ML estimates for possibly hypothetical materials

amorphous Zr68N23Ni9 by ML-DFT-r2SCAN (remark: a learned potential made the glass) -> ΔE_f -0.80 eV/atom
a-Te-Se-Sb (31 at.% Se and 6 at.% Sb, balance Te) by ML-r2SCAN+rVV10 (remark: a learned potential made the glass) -> ΔE_f 0.08 eV/atom
a-Se-Ge-Bi (3 at.% Ge and 3 at.% Bi, balance Se) by ML-r2SCAN+rVV10 (remark: a learned potential made the glass) -> ΔE_f 0.06 eV/atom
amorphous Si42Al31B27 oxide by ML-r2SCAN+rVV10 (remark: a learned potential made the glass) -> ΔE_f -2.90 eV/atom
amorphous zirconium potassium oxide (Zr₀.₇₈K₀.₂₂O₁.₆₇) by ML-r2SCAN+rVV10 (remark: a learned potential made the glass) -> ΔE_f -3.48 eV/atom
a-SiCaON (28.9 at.% Si, 7.7 at.% Ca, 58.9 at.% O and 4.4 at.% N) by ML-r2SCAN+rVV10 (remark: a learned potential made the glass) -> ΔE_f -2.90 eV/atom
amorphous Sn23Ge5Se53Te19 by ML-r2SCAN+rVV10 (remark: a learned potential made the glass) -> ΔE_f -0.17 eV/atom
a-Zr-B (41 at.% B, balance Zr, density 2.099 g/cm³) by ML-r2SCAN+rVV10 (remark: a learned potential made the glass) -> ΔE_f -0.25 eV/atom
amorphous Ge40Ag9Se30Ga21 by ML-r2SCAN+rVV10 (remark: a learned potential made the glass) -> ΔE_f -0.09 eV/atom
amorphous Ge19As14S60Te7 by ML-r2SCAN+rVV10 (remark: a learned potential made the glass) -> ΔE_f -0.16 eV/atom
a-SiMgON (35.1 at.% Si, 2.6 at.% Mg, 41.1 at.% O and 21.2 at.% N) by ML-r2SCAN+rVV10 (remark: a learned potential made the glass) -> ΔE_f -2.22 eV/atom
amorphous germanium niobium lead oxide (Nb/(Ge+Nb+Pb) = 0.27, Pb/(Ge+Nb+Pb) = 0.1) by ML-r2SCAN+rVV10 (remark: a learned potential made the glass) -> ΔE_f -2.04 eV/atom